Estimates for ideal, clean interfaces

ML-predicted r²SCAN+rVV10 gives tellurium(10$\bar{1}$0) (P3$_1$21)/silver aluminum telluride (110) (I$\bar{4}$2d) a work of separation (WoS) of 0.4 J/m2.
ML-predicted r²SCAN+rVV10 gives Cr$_3$C(010) (Pnma)/silver(111) (Fm$\bar{3}$m) a work of separation (WoS) of 3.4 J/m2.
ML-predicted r²SCAN+rVV10 predicts that molybdenum disulfide (0001) (P6$_3$/mmc)/yttrium scandate (100) (Pnma) has a work of separation (WoS) of 0.4 J/m2.
ML-predicted r²SCAN+rVV10 predicts that trimolybdenum silicide (111) (Pm$\bar{3}$n)/silicon nitride (11$\bar{2}$0) (P6$_3$/m) (remark: this method failed a lab check: work of separation) has a work of separation (WoS) of 3 J/m2.